Estimated by a model fitted to DFT

Formula, Functional, Remark, Work of interfacial separation per unit area [J/m2]
orthorhombic perovskite-type CaSnO3 (001) covered by Sr (111), surrogate r²SCAN+rVV10, this method failed a lab check: a work of adhesion's change between two substrates, 2.3